Estimated by a model fitted to DFT

| Compound | Method | Remark | Result |
|---|---|---|---|
| CoGe2(110) [Cmce] deposited on Ta2AlC(0001) [P6_3/mmc] | estimated r2SCAN+rVV10 | - | work of separation per unit area 4.84 J m-2 |
| SnO(001) [P4/nmm] deposited on AcOBr(001) [P4/nmm] | estimated r2SCAN+rVV10 | - | work of separation per unit area 0.16 J m-2 |
| B-terminated MgB2(0001)–V(110) interface | estimated r2SCAN+rVV10 | this method has passed no lab check, and failed one on pairs that react | interface separation energy 6.99 J m-2 |
| KH(110) [Fm-3m] deposited on BaSnO3(100) [Pm-3m] | estimated r2SCAN+rVV10 | - | work of separation per unit area 2.04 J m-2 |
| Ca(111) [Fm-3m] deposited on CuInS2(101) [I-42d] | estimated r2SCAN+rVV10 | this method failed a lab check: work of separation | work of separation per unit area 2.22 J m-2 |
| SnO(001) [P4/nmm] deposited on Ar(111) [Fm-3m] | estimated r2SCAN+rVV10 | - | work of separation per unit area 0.1 J m-2 |
| PdHg(111) [P4/mmm] deposited on InP(110) [F-43m] | estimated r2SCAN+rVV10 | this method failed a lab check: work of separation | work of separation per unit area 1.57 J m-2 |
| Pt2Ge(10-11) [P-62m] deposited on AuSn4(110) [Ccce] | estimated r2SCAN+rVV10 | - | work of separation per unit area 2.36 J m-2 |
| I-42d AgGaS2(110) on Pnma Sr2Si(001) | estimated r2SCAN+rVV10 | - | work of separation per unit area 1.42 J m-2 |
| TiO(201) [C2/m] deposited on LaCuOSe(100) [P4/nmm] | estimated r2SCAN+rVV10 | this method failed a lab check: work of separation | work of separation per unit area 1.97 J m-2 |
| ZrSi2(021) [Cmcm] deposited on TbMg(100) [Pm-3m] | estimated r2SCAN+rVV10 | - | work of separation per unit area 2.77 J m-2 |
| P-6m2 WN(0001) on F-43m CdSe(110) | estimated r2SCAN+rVV10 | this method failed a lab check: work of separation | work of separation per unit area 2.14 J m-2 |
| Y2C(0001) [R-3m] deposited on Cr(111) [Im-3m] | estimated r2SCAN+rVV10 | - | work of separation per unit area 2.24 J m-2 |
| Si2CN4(100) [Aea2] deposited on AlF3(11-20) [R-3c] | estimated r2SCAN+rVV10 | - | work of separation per unit area 1.28 J m-2 |
| Ca2Al2O5(010) [Ima2] deposited on Ca2Ga2O5(010) [Ima2] | estimated r2SCAN+rVV10 | - | work of separation per unit area 3.29 J m-2 |
| CoSi(111) [P2_13] deposited on InS(101) [Pnnm] | estimated r2SCAN+rVV10 | this method failed a lab check: work of separation | work of separation per unit area 2.15 J m-2 |
| LaScO3(100) [Pnma] deposited on CuInSe2(110) [I-42d] | estimated r2SCAN+rVV10 | - | work of separation per unit area 1.11 J m-2 |
| Ni(111) [Fm-3m] deposited on HfSe2(0001) [P-3m1] | estimated r2SCAN+rVV10 | this method failed a lab check: work of separation | work of separation per unit area 1.18 J m-2 |
| Pd(100) [Fm-3m] deposited on W(111) [Im-3m] | estimated r2SCAN+rVV10 | - | work of separation per unit area 4.89 J m-2 |
| Fm-3m Pb(100) on P2/c ScNbO4(110) | estimated r2SCAN+rVV10 | this method failed a lab check: work of separation | work of separation per unit area 0.37 J m-2 |
| YAg(110) [Pm-3m] deposited on Dy2O3(110) [Ia-3] | estimated r2SCAN+rVV10 | this method failed a lab check: work of separation | work of separation per unit area 2.04 J m-2 |
| Co(0001) on B-ended ReB2(0001) (rhenium diboride structure) | estimated r2SCAN+rVV10 | this method has passed no lab check, and failed one on pairs that react | interface separation energy 4.12 J m-2 |
| I4/mmm Ba2ZrS4(001) on P63/mmc BaNiO3(11-20) | estimated r2SCAN+rVV10 | - | work of separation per unit area 0.8 J m-2 |
| Pnma BiCuS2(001) on I-42d MgSiAs2(001) | estimated r2SCAN+rVV10 | - | work of separation per unit area 0.76 J m-2 |
| Ni3P(110) [I-4] deposited on Rh(110) [Fm-3m] | estimated r2SCAN+rVV10 | - | work of separation per unit area 3.53 J m-2 |
| MoO2(001) [P4_2/mnm] deposited on Nb5Se4(100) [I4/m] | estimated r2SCAN+rVV10 | - | work of separation per unit area 0.84 J m-2 |
| Ta2C(01-11) [P-3m1] deposited on V2O5(001) [P2_1/m] | estimated r2SCAN+rVV10 | this method failed a lab check: work of separation | work of separation per unit area 2.92 J m-2 |
| ZrW2(110) [Fd-3m] deposited on Ni3Si(100) [Pm-3m] | estimated r2SCAN+rVV10 | - | work of separation per unit area 5.23 J m-2 |
| RbErO2(0001) [R-3m] deposited on BN(0001) [P6_3/mmc] | estimated r2SCAN+rVV10 | - | work of separation per unit area 0.19 J m-2 |
| GaAsO4(01-12) [P3_121] deposited on BeS(110) [F-43m] | estimated r2SCAN+rVV10 | - | work of separation per unit area 1.26 J m-2 |
| RbDyO2(10-14) [R-3m] deposited on Nd2O3(0001) [P-3m1] | estimated r2SCAN+rVV10 | - | work of separation per unit area 1.09 J m-2 |
| TaN-terminated Ta2N(10−11)–Al(111) interface | estimated r2SCAN+rVV10 | this method has passed no lab check, and failed one on pairs that react | interface separation energy 2.37 J m-2 |